ML estimates for known or invented materials (not simulated directly)

SnMn2F6 [P42/mnm], (001) surface, from the bulk band edges
functional: ML-r2SCAN+U
VBM depth below vacuum: 5.41 eV

Ti2VCo [#147]
functional: ML-r2SCAN meta-GGA
B_0: 138 GPa